According to ML-DFT-r2SCAN, ZnIn₅O₈ (space group No. 216) has a shear sound velocity of 2.7 km s⁻¹. At the ML-DFT-r2SCAN level, SrPd₅Al₇ (space group No. 44) shows a shear sound velocity of 3.1 km s⁻¹. According to ML-DFT-r2SCAN, InFe₂SnRu₂Rh₂ (space group No. 65) has a shear sound velocity of 2.9 km s⁻¹. According to ML-DFT-r2SCAN, distrontium rhodate (Sr₂RhO₄) (space group No. 142) has a shear sound velocity of 3.1 km s⁻¹. According to ML-r2SCAN+rVV10, CaAuTi₂ (space group No. 129) has a shear sound velocity of 2.3 km s⁻¹. According to ML-DFT-r2SCAN, SrCoAg2Ga (space group P4/mmm) has a shear sound velocity of 1.8 km s⁻¹. According to ML-DFT-r2SCAN, Ni₂IrIn (space group No. 123) has a shear sound velocity of 2.5 km s⁻¹. At the ML-DFT-r2SCAN level, FePtIrSn (space group No. 216) shows a shear sound velocity of 1.5 km s⁻¹. According to ML-DFT-r2SCAN, Ca₃Cr (space group No. 63) has a shear sound velocity of 2.4 km s⁻¹. According to ML-DFT-r2SCAN, Al₂Zn₄B₄Se₁₀O₃ (space group No. 7) has a shear sound velocity of 2.8 km s⁻¹. At the ML-DFT-r2SCAN level, Pu₂BN (space group No. 63) shows a shear sound velocity of 2.3 km s⁻¹. According to ML-r2SCAN+rVV10, GeSnSe3 (space group Fmmm) has a shear sound velocity of 1.4 km s⁻¹. According to ML-DFT-r2SCAN, Sr₃Sc₃Ga₄Co₇Rh₇ (space group No. 35) has a shear sound velocity of 2.4 km s⁻¹. According to ML-DFT-r2SCAN, Na₂SnTeO₆ (space group No. 34) has a shear sound velocity of 3.5 km s⁻¹. At the ML-DFT-r2SCAN level, Mg₂InTaO₆ (space group No. 146) shows a shear sound velocity of 3.7 km s⁻¹. At the ML-DFT-r2SCAN level, Y6Ag5RhAu (space group R-3m) shows a shear sound velocity of 1.9 km s⁻¹.